These notes report only estimates from a machine-learned model of what the named methods would give, not calculations or measurements. Some random noise has been added.

For Ni2Si(210) coated with Cu(111), with B at a coverage of 0.27 ML at the boundary (remark: this method has passed no lab check, and failed one on pairs that react), the impurity-modified work of separation expected from surrogate r2SCAN+rVV10 is 3.35 J m⁻².
Estimated binding energy E_b (isolated defects minus complex) for neutral defects for a selenium–gold defect pair (Se_O–Au_i) in cubic In2O3 (surrogate HSE06): 0.1 eV.
The binding energy (positive if they attract) (between neutral defects) for the Ni–Ge complex (Ni(i)–Ge(B)) in hexagonal boron nitride, according to surrogate HSE06, is 1.7 eV.
Property: relaxed separation work (lower of the values for leaving the impurity on the film or on the substrate); system: La(001) on La2O3(0001) with Mn at 7.5 atoms per nm² where the two meet (remark: not checked against measurements); surrogate r2SCAN value: 0.64 J m⁻².
Evaluating the solute segregation energy (energy with the dopant at its preferred interface site less that with it in the semiconductor) for a single Al interstitial at the buried interface of Zr2Si-covered Ge(100) (remark: an idealized interface) with surrogate r2SCAN gives about -2.51 eV.
